# Approximate values from a learned model for real and hypothetical materials (not calculations)

formula  theory  remark  result
InAlP (50% In)/GaAs interface grown on AlAs0.5625P0.4375(001)  ML-HSE06 with spin–orbit coupling  this method failed a lab check  valence band discontinuity ΔE_v (positive if higher in In0.5Al0.5P) -0.78 eV
amorphous SiO2/HfO2 with an oxide layer of 75% Na and 25% Ag  ML-r2SCAN  a learned potential made the glass; this method failed a lab check; the HfO2 is largely crystalline  Vth change -1.539 V